Estimates for ideal, clean interfaces

KInTe2(110) with an AgGaSe2(110) overlayer | ML-estimated r2SCAN+rVV10 | work of separation 0.8 J/m2
rhombohedral CuAlO2(01-12) with a SrSn(010) overlayer | ML-estimated r2SCAN+rVV10 (remark: this method failed a lab check: work of separation) | work of separation 0.8 J/m2
Fm-3m Yb(111) on Cmc21 WP2(111) | ML-estimated r2SCAN+rVV10 | work of separation 2.4 J/m2
PtSb(10-11) with a TiW(100) [bcc (100)] overlayer | ML-estimated r2SCAN+rVV10 | work of separation 4.1 J/m2
NaErS2(10-14) with a SrSnO3(101) overlayer | ML-estimated r2SCAN+rVV10 | work of separation 1.7 J/m2
ZrCoBi(100) with a Ca4Al6O13(100) overlayer | ML-estimated r2SCAN+rVV10 | work of separation 1.2 J/m2
rhombohedral CuAlO2(11-20) with a PdCoO2(01-12) overlayer | ML-estimated r2SCAN+rVV10 (remark: this method failed a lab check: work of separation) | work of separation 1.4 J/m2
Rb2Te(110) with a Ni3Si(110) overlayer | ML-estimated r2SCAN+rVV10 (remark: this method failed a lab check: work of separation) | work of separation 1.2 J/m2
Bi2Te2S(0001) with a TaS2(0001) overlayer | ML-estimated r2SCAN+rVV10 (remark: this method failed a lab check: work of separation) | work of separation 0.3 J/m2
CuTe(001) with a TaNi2(001) overlayer | ML-estimated r2SCAN+rVV10 | work of separation 1.8 J/m2
Ia-3 Sc2O3(110) on F-43m NdPdBi(110) | ML-estimated r2SCAN+rVV10 | work of separation 1.4 J/m2
Nb2O5(100) with a UO2F2(0001) overlayer | ML-estimated r2SCAN+rVV10 | work of separation 0.3 J/m2